# Neural-network predictions for known or invented materials

ML-r2SCAN+rVV10 with HSE06 band edges run on R-3m NaHoS2(0001) on P63/m Sr3GaN3(0001) (remark: 4f levels left out) finished: ΔEv (NaHoS₂ relative to Sr₃GaN₃) = -0.80 eV